Estimated by a model fitted to DFT

estimated r2SCAN+rVV10 predicts that the BaMg₂P₂ (101̄1)/Ba₂SnO₄ (001) interface has a separation work of 1.06 J/m².
estimated r2SCAN+rVV10 gives F-43m CdTe(110) on Fddd BaAu2P4(001) a separation work of 0.59 J/m².
estimated r2SCAN+rVV10 predicts that the AuZn (100)/TiN (100) interface has a separation work of 2.2 J/m².
estimated r2SCAN+rVV10 predicts that the Cu (100)/SrF₂ (110) interface (remark: this method failed a lab check: work of separation) has a separation work of 0.46 J/m².
estimated r2SCAN+rVV10 gives R-3m Sb(0001) on Fm-3m Cs2SnCl6(100) (remark: this method failed a lab check: work of separation) a separation work of 0.17 J/m².
estimated r2SCAN+rVV10 gives the TiAl (101)/NdZn (111) interface a separation work of 2.63 J/m².
estimated r2SCAN+rVV10 predicts that P6/mmm ZrB2(10-11) on P-3m1 Ag2F(10-10) has a separation work of 2.55 J/m².
estimated r2SCAN+rVV10 predicts that the Na (110)/RuAl (110) interface has a separation work of 1.45 J/m².
estimated r2SCAN+rVV10 gives the Mo₅Ge₃ (101)/TiAl₃ (101) interface a separation work of 4 J/m².
estimated r2SCAN+rVV10 gives Fm-3m DyH2(110) on P4/mmm TiAl(110) a separation work of 1.71 J/m².
estimated r2SCAN+rVV10 gives the PdTe (0001)/Bi₂Ru₂O₇ (110) interface a separation work of 1.59 J/m².
estimated r2SCAN+rVV10 gives the GaAs (100)/BaHfN₂ (001) interface a separation work of 1.3 J/m².